Learned estimates of DFT results for known or invented materials:

- Pm-3m ScF3(100) on Fd-3m Si(100), fit 2: ML-r2SCAN+rVV10 with HSE06 band edges valence band step from Si to ScF3 -6.48 eV
- Ca4As2O(001) with a BaNiF6(10-10) overlayer: ML-r2SCAN+rVV10 with HSE06 band edges valence band step from Ca4As2O to BaNiF6 -3.47 eV
- CuInSe2(101) with a Sr3P2O8(0001) overlayer: ML-r2SCAN+rVV10 with HSE06 band edges valence band step from CuInSe2 to Sr3P2O8 -1.11 eV
- LiF(100) with a NaBr(110) overlayer: ML-r2SCAN+rVV10 with HSE06 band edges valence band step from LiF to NaBr 3.26 eV
- SrO(100) with a MgO2H2(0001) overlayer: ML-r2SCAN+rVV10 with HSE06 band edges valence band step from SrO to MgO2H2 -1.50 eV
- P-3m1 BaMg2P2(0001) on Pca21 Bi2MoO6(100): ML-r2SCAN+rVV10 with HSE06 band edges valence band step from Bi2MoO6 to BaMg2P2 2.23 eV
- Ba2MgWO6(111) with a Mg3Nb6O11(0001) overlayer: ML-r2SCAN+rVV10 with HSE06 band edges valence band step from Ba2MgWO6 to Mg3Nb6O11 3.20 eV
- Ba2PCl(0001) with a Nb2O5(001) overlayer: ML-r2SCAN+rVV10 with HSE06 band edges valence band step from Ba2PCl to Nb2O5 -3.76 eV
- tetragonal ZrO2(001) with a BiOCl(001) overlayer: ML-r2SCAN+rVV10 with HSE06 band edges valence band step from ZrO2 to BiOCl 0.43 eV
- Ca3BN3(110) with a RbErS2(0001) overlayer: ML-r2SCAN+rVV10 with HSE06 band edges (remark: 4f levels left out) valence band step from Ca3BN3 to RbErS2 0.37 eV
- InGaZnO4(11-20) with an InAs(110) overlayer: ML-r2SCAN+rVV10 with HSE06 band edges valence band step from InGaZnO4 to InAs 2.22 eV
- AlAs(110) with a BeTe(110) overlayer: ML-r2SCAN+rVV10 with HSE06 band edges valence band step from AlAs to BeTe 0.19 eV
- Pn-3m SiC2N4(100) on P-4m2 AlGaAs2(001) [zincblende (100)]: ML-r2SCAN+rVV10 with HSE06 band edges valence band step from AlGaAs2 to SiC2N4 -2.03 eV
- cubic LaAlO3(110) with an As2Se3(010) overlayer: ML-r2SCAN+rVV10 with HSE06 band edges valence band step from LaAlO3 to As2Se3 1.63 eV
- P4/nmm BiOI(001) on Ia-3 Y2O3(110): ML-r2SCAN+rVV10 with HSE06 band edges valence band step from Y2O3 to BiOI -0.74 eV
- Sr3SiO(010) with a NaBr(110) overlayer: ML-r2SCAN+rVV10 with HSE06 band edges valence band step from Sr3SiO to NaBr -4.86 eV
- Ia-3d Y3Al5O12(110) on Cmc21 Rb2S3(010): ML-r2SCAN+rVV10 with HSE06 band edges valence band step from Rb2S3 to Y3Al5O12 -2.16 eV
- AgInS2(110) with a cubic C(111) overlayer: ML-r2SCAN+rVV10 with HSE06 band edges valence band step from AgInS2 to C -0.33 eV
- I4/mmm Ca4Bi2O(001) on R-3m RbLuS2(0001): ML-r2SCAN+rVV10 with HSE06 band edges valence band step from RbLuS2 to Ca4Bi2O -0.90 eV
- GaF3(01-12) with an YScO3(100) overlayer: ML-r2SCAN+rVV10 with HSE06 band edges valence band step from GaF3 to YScO3 3.26 eV
- tetragonal HfO2(001) with a KBr(100) overlayer: ML-r2SCAN+rVV10 with HSE06 band edges valence band step from HfO2 to KBr 1.51 eV
- cubic CdS(100) with a RuP2(010) overlayer: ML-r2SCAN+rVV10 with HSE06 band edges valence band step from CdS to RuP2 0.69 eV
- ZnRh2O4(100) with a RbErS2(0001) overlayer: ML-r2SCAN+rVV10 with HSE06 band edges (remark: 4f levels left out) valence band step from ZnRh2O4 to RbErS2 0.88 eV
- AlAs(110) with a CdSnAs2(100) overlayer: ML-r2SCAN+rVV10 with HSE06 band edges valence band step from AlAs to CdSnAs2 0.66 eV